Surrogate-model predictions

Task: estimate the ML-HSE result for a defect pair of a fluorine-for-nitrogen substitution and manganese at an interstitial site (F_{N}–Mnᵢ) in hexagonal boron nitride.
Answer: pair binding energy for (F_{N}-Mnᵢ)⁺⁴ formed from F_{N}⁺² + Mnᵢ⁺² (energy released on pairing) -3.03 eV